Formula & Space group & Case & Method & Remark & Result \\
\hline
Cs$_{3}$WF$_{8}$ & I$\bar{4}$2m, tetragonal & - & ML-HSE06 & - & estimated band gap 3.01 eV \\
Sn$_{3}$Te$_{2}$Se & P$\bar{3}$m1, trigonal & - & ML-r²SCAN & - & formation energy -0.32 eV per atom \\
Ti$_{2}$O(01$\bar{1}$1)/NdBO$_{3}$(101) stack & - & - & ML-r2SCAN+rVV10 with HSE06 band edges & this method failed a lab check; 4f levels left out & electron barrier 1.71 eV \\
PdTe$_{3}$ & P$\bar{3}$m1, trigonal & - & ML-r²SCAN & - & plasma frequency 6.43 eV \\
NiIr & C2/m, monoclinic & neutral iridium vacancy (V$_{\mathrm{Ir}}$), at the Ir-rich extreme & ML-r²SCAN & - & formation energy 1.78 eV \\
C$_{16}$H$_{24}$Br$_{4}$O$_{2}$Zn & P1, triclinic & - & ML-HSE06 & - & estimated band gap 4.72 eV \\
monolayer SnS$_{2}$ contacted by TiN(110) & - & - & ML-r2SCAN+rVV10 & - & unrelaxed work of separation 4.40 J/m² \\
Ba$_{4}$Cu$_{3}$Au & Pmm2, orthorhombic & - & ML-r²SCAN & - & formation energy -0.18 eV per atom \\